Surrogate-model predictions

* monoclinic HfO2 (space group P21/c), Re_Hf-Sn_Hf pair: ML-estimated HSE06 (remark: shallow levels aren't counted) transition level above valence band (+1/0) 3.77 eV